Machine-learning estimates, not calculations

compound	functional	remark	work of separation [J/m²]
Pm-3n V3Ge(110) on Fm-3m Al(100)	surrogate r2SCAN+rVV10	-	3.8
C2/m Ni3Sn4(001) on I4/mcm CuAl2(110)	surrogate r2SCAN+rVV10	-	2.07
HfSiS (001) (P4/nmm) on top of CuInSe2 (110) (I-42d)	surrogate r2SCAN+rVV10	this method failed a lab check: work of separation	0.28
R-3m RbNdSe2(0001) on P63/m Si3N4(10-10)	surrogate r2SCAN+rVV10	-	0.75
TaN (10-10) (P-6m2) on top of PbBi2S4 (001) (Pnma)	surrogate r2SCAN+rVV10	this method failed a lab check: work of separation	0.45
Cr5B3 (001) (I4/mcm) on top of BaSe (100) (Fm-3m)	surrogate r2SCAN+rVV10	this method failed a lab check: work of separation	1.59
P-6m2 LiPd(10-11) on P63/mmc Be(0001)	surrogate r2SCAN+rVV10	-	2.86
Pm-3m LaZn(110) on P-6m2 WC(10-11)	surrogate r2SCAN+rVV10	-	3.11
PtSn2 (111) (Fm-3m) on top of TiB2 (0001) (P6/mmm)	surrogate r2SCAN+rVV10	-	3.2
P4/mmm MnPt(101) on Fm-3m Rb2O(111)	surrogate r2SCAN+rVV10	this method failed a lab check: work of separation	0.57
Sn(100) on InTaO4(010) (wolframite structure)	surrogate r2SCAN+rVV10	this method failed a lab check: a work of adhesion's change between two substrates	0.82
WSi2 (001) (I4/mmm) on top of V3B2 (201) (P4/mbm)	surrogate r2SCAN+rVV10	-	4.2
BaF2 (110) (Fm-3m) on top of AlSb (110) (F-43m)	surrogate r2SCAN+rVV10	-	0.95
P42/mnm MoO2(001) on Cmc21 Bi2GeO5(100)	surrogate r2SCAN+rVV10	this method failed a lab check: work of separation	1.67
TaON (100) (P21/c) on top of Xe (111) (Fm-3m)	surrogate r2SCAN+rVV10	-	0.25
Ti3Al (0001) (P63/mmc) on top of VTc (111) (Pm-3m)	surrogate r2SCAN+rVV10	-	4.8
Ni3Sn4 (100) (C2/m) on top of TiRu (110) (Pm-3m)	surrogate r2SCAN+rVV10	-	3.35
ZrB12 (111) (Fm-3m) on top of B6O (0001) (R-3m)	surrogate r2SCAN+rVV10	this method failed a lab check: work of separation	5.27
Fm-3m SnTe(111) on P-3m1 La2O3(01-11)	surrogate r2SCAN+rVV10	-	0.49
FeB (110) (Pnma) on top of BaCu2Se2 (001) (Pnma)	surrogate r2SCAN+rVV10	this method failed a lab check: work of separation	1.95
I4/mmm MoSi2(001) on I4/mcm Hf2Ge(101)	surrogate r2SCAN+rVV10	-	3.47
ZrB12 (110) (Fm-3m) on top of Dy2O3 (110) (Ia-3)	surrogate r2SCAN+rVV10	this method failed a lab check: work of separation	2.74
Fd-3m Mg2GeO4(110) on Fd-3m ZnGa2O4(110)	surrogate r2SCAN+rVV10	-	4.15
LiI (111) (Fm-3m) on top of CaMg2Bi2 (0001) (P-3m1)	surrogate r2SCAN+rVV10	-	0.5